- BaO(100)/RbCl(110) stack: ML-r²SCAN+rVV10 with HSE06 band edges valence offset (film less substrate) 2.66 eV
- InAs/GaAs heterostructure on a (001) In0.5Al0.5P substrate: ML-HSE06 with spin–orbit coupling (remark: this method failed a lab check) electron barrier from the first layer into the second 0.55 eV